ML estimates for possibly hypothetical materials (not calculations).

ML-r²SCAN+rVV10 predicts that Fe3RuGaS5 in P21/c has a maximum local magnetic moment of 3.19 μ_B.